Properties predicted by machine learning for known or invented materials.

With ML-DFT (r2SCAN), we obtain for Li$_6$Ni$_2$ZnN$_3$ in R-3, rhombohedral a magnitude of the spin polarisation P at the Fermi energy of 11.7 %.
Calculations on Cs2SrMn(CN)6 in Fm-3m with ML-r2SCAN shifted to the HSE06 gap yield a direct absorption onset at α = 10 μm⁻¹ of 5.49 eV.
With ML-r2SCAN+rVV10, we obtain for Sr2Mg6Cd3Te13 in P-1 an elastic constant C$_{11}$ of 60 GPa.
Calculations on Na3Al2In4SbN6 in I-4m2 with ML-r2SCAN and r2SCAN+rVV10 yield an optical anisotropy Δn of 0.314.